To the reader: each result here is what a machine-learned model estimates the named functional would give, not a calculation or measurement. Some random noise has been added.

Going by ML-predicted HSE06, the binding energy (neutral pair relative to its separate neutral parts, positive if bound) for the Ta_i defect next to interstitial Zr in SiGe, ordered as zinc blende (the real alloy is random) should be 2.0 eV.
Property: interstitial binding energy (relative to the existing neutral cluster and a distant neutral interstitial, positive if bound); system: the Ni interstitial bound to the dopant-decorated vacancy B3V in germanium; ML-predicted HSE06 value: 2.3 eV.
Estimated pair dissociation energy (energy needed to split the neutral pair into isolated neutral defects) for the 1NN complex of one B atom in place of a host Si atom with In at a site normally held by Si in SiGe (F-43m) (ML-predicted HSE06): 0.7 eV.
This section concerns the In4V complex in Si (Fd-3m), whose total binding energy (fully separated minus clustered, neutral charge states throughout) in ML-predicted HSE06 is 6.8 eV.
Method: ML-predicted HSE06; property: pairwise binding energy; structure: a pair of adjacent defects in SiGe (F-43m) comprising Au on the Si sublattice and substitutional Sb on the Si site (remark: all defects neutral); value: about 1.48 eV.
We consider the Ag_i defect trapped by a monovacancy with four B substituted in its first shell in Ge, for which the ML-predicted HSE06 capture energy (drop in energy on adding one neutral interstitial to the neutral cluster) is 3.61 eV.
Density functional theory with ML-predicted HSE06 puts the overall cluster binding energy (all species neutral, positive when more stable than the fully separated parts) for the CZnV cluster in Si at 2.3 eV.
The entry for silicon containing the Mo_i defect attached to a dopant-vacancy complex of composition S4V (remark: all defects neutral) records the ML-predicted HSE06 incremental interstitial binding energy as about 0.26 eV.
In the case of the Br_Si substitutional defect and the Ru interstitial in adjacent positions in the SiGe, ordered as zinc blende (the real alloy is random) lattice, the neutral complex binding energy from ML-predicted HSE06 is about 1.5 eV.
The pair binding energy obtained with ML-predicted HSE06 for a pair of adjacent defects in germanium comprising substitutional Ti and a single Pt interstitial (remark: all defects neutral) is 1.8 eV.
What does ML-predicted HSE06 give for the neutral-pair binding energy (positive when the pair is more stable than its separate neutral parts) of a defect pair in Ge (Fd-3m) with substitutional Bi on the Ge site next to interstitial Mn? 0.39 eV.
Checked the ML-predicted HSE06 pair binding energy (neutral charge states, negative if unbound) for interstitial Al immediately neighbouring the vanadium interstitial in germanium and got 1.1 eV.
The ML-predicted HSE06 result for the interstitial trapping energy of the defect in Si (Fd-3m) made by adding an extra C atom between lattice sites to a cluster of three Zn substituted next to a vacancy (remark: all defects neutral) is 3.08 eV.
Within the ML-predicted HSE06 approximation, the defect-pair binding energy for substitutional P on the Ge site adjacent to the C-on-Si substitution in SiGe (remark: all defects neutral) takes the value -0.2 eV.
The value we adopt for the ML-predicted HSE06 defect-pair binding energy (all species neutral, positive for attraction) of Nb occupying one Ge site and Te at a site normally held by Ge on neighbouring sites in Ge (Fd-3m) is 1.5 eV.
